Estimates for ideal, clean interfaces

| formula | functional | remark | work of separation [J/m²] |
|---|---|---|---|
| hexagonal Co (0001) on top of orthorhombic IrSi (010) | ML-estimated r2SCAN+rVV10 | - | 4 |
| In (101)–PtCoO₂ (112̄0) interface | ML-estimated r2SCAN+rVV10 | this method has passed no lab check, and failed one on pairs that react | 2.1 |